| crystal | symmetry | case | method | remark | result |
|---|---|---|---|---|---|
| Cs2(N3)Br | P4/mbm | Ni on N's site | ML-r2SCAN+rVV10 with HSE06 band edges | further charges may be stable | charge-state transition level (+1/0) referenced to the VBM 1.29 eV |
| Cs4CrSe4 | P42/nmc | (210) surface, from the bulk band edges | ML-r2SCAN+rVV10 | - | ionization energy 3.24 eV |